# Output of a DFT surrogate for materials that may not exist

crystal; symmetry; case; method; remark; result
KNbOBr4; C2; -; ML-r2SCAN and r2SCAN+rVV10; -; static dielectric constant 8.5
K3Tl(BO3)2; I-4; -; ML-DFT (r2SCAN); -; valence-band hole effective mass 6.9 m₀
Be3ScRhO6; R3m; for T = 300 K; ML-DFT (r2SCAN); -; isotopically pure lattice thermal conductivity 36 W m-1 K-1
VPt2; I4/mmm; -; ML-DFT (r2SCAN); -; ΔE_f -0.60 eV per atom
amorphous SiO2/HfO2 with an oxide layer of 75% Tc and 25% Rb; -; -; ML-DFT (r2SCAN); "a learned potential made the glass; this method failed a lab check; the HfO2 is largely crystalline"; ΔV_th -0.853 V
B12As9H8N3; P-1; -; ML-r2SCAN+rVV10; -; electron effective mass m* 1.17 m₀
monolayer MoTe2 on In(101); -; -; ML-r2SCAN+rVV10 with HSE06 band edges; this method failed a lab check; Schottky barrier to the conduction band 0.36 eV
Hf2Au on top of In2AsP (001); -; -; ML-DFT (r2SCAN); -; interfacial energy -0.03 J m-2
a-B0.45Si0.37K0.18O1.51; -; -; ML-DFT (r2SCAN); a learned potential made the glass; total dielectric constant (electronic + ionic) 4.77
CuV3(SeO4)4; Pm; -; ML-r2SCAN+U; -; compression modulus 36.5 GPa
GaSb0.0625As0.9375/Ga0.3125In0.6875P heterojunction, coherently strained to (001)-oriented InP; -; -; ML-HSE06 + spin-orbit coupling; this method failed a lab check; ΔE_c (In0.6875Ga0.3125P relative to GaAs0.9375Sb0.0625) 0.21 eV
Tl7Fe6Br16Cl6; P-1; -; ML-r2SCAN+U+rVV10; -; electron effective mass m* 13.6 m₀
gallium sesquitelluride(001) surface; Imm2; -; ML-DFT (r2SCAN); -; ionisation energy 5.23 eV
amorphous Si70Co19Al11 oxynitride with 39% N; -; -; an ML model of a learned potential; -; specific mass 2.91 g/cc
Sb2Te2Se; R-3m; substitutional N impurity at the Se site, Δμ at the growth limit of lowest defect ΔH_f; ML-r2SCAN+rVV10 with HSE06 band edges; further charges may be stable; defect formation energy with E_F halfway between the VBM and CBM 2.75 eV
Ca (001)/WSi2 (001) interface; -; -; ML-r2SCAN+rVV10; this method failed a lab check; work of separation 2.36 J m-2
Pd3Ag2As2; C2/m; -; ML-DFT (r2SCAN); -; compression modulus 114 GPa
Ca2PN3; Cmce; -; ML-DFT (r2SCAN); -; static dielectric constant 14.9
In0.3125Al0.6875As0.8125Sb0.1875/ZnS0.25Se0.4375Te0.3125 heterojunction, coherently strained to (001)-oriented InP; -; -; ML-HSE06 + spin-orbit coupling; this method failed a lab check; ΔE_v (In0.3125Al0.6875As0.8125Sb0.1875 relative to ZnS0.25Se0.4375Te0.3125) 0.37 eV
Y5GeSe5; C2/m; -; ML-DFT (r2SCAN); -; shear modulus μ 42.6 GPa
amorphous Co51B34Al15; -; -; ML-DFT (r2SCAN); a learned potential made the glass; gravimetric density 6.79 g/cc
Sc3ZnSbS7; P-43m; (110) surface, from the bulk band edges; ML-r2SCAN+rVV10; -; ionisation energy 5.73 eV
PdB3; Im-3; B and Pd on each other's sites, charge: 0; ML-DFT (r2SCAN); -; ΔE for site exchange of a nearby atom pair 2.67 eV
amorphous Co76B10Cr6Al8; -; -; ML-DFT (r2SCAN); "a learned potential made the glass; the modulus is about 15% above a fully relaxed glass's"; elastic modulus 158 GPa
Zn4VS5; P1; migration of the S vacancy, ion charge: -2, path: the easiest; ML-HSE06 on a learned potential's paths; -; E_m 1.35 eV
zirconium; P6_3/mmc; Ca as a dilute alloying solute; ML-DFT (r2SCAN); -; solution energy relative to the elemental solute 1.10 eV
ZrAg2P4; Fddd; -; ML-DFT (r2SCAN); without LO-TO splitting; highest optical phonon frequency at Γ 427 cm⁻¹
Ba3O2Te(10-11) surface; P-3m1; from the bulk band edges; ML-DFT (r2SCAN); -; ionisation energy 3.42 eV
Cu2CdSnCSe3; Cm; Cu monovacancy; ML-r2SCAN+rVV10 with HSE06 band edges; further charges may be stable; (-1/0) level relative to the valence band maximum 0.05 eV
SmFe2Co2B; Cmm2; -; ML-DFT (r2SCAN); -; ΔE_f -0.17 eV per atom
amorphous Al54Sb25Ba21 oxynitride with 16% N; -; -; ML-r2SCAN+rVV10; a learned potential made the glass; formation energy per atom -2.55 eV per atom
GdSi2 on top of AlGaSb2 (110); -; -; ML-DFT (r2SCAN); -; interfacial energy -0.03 J m-2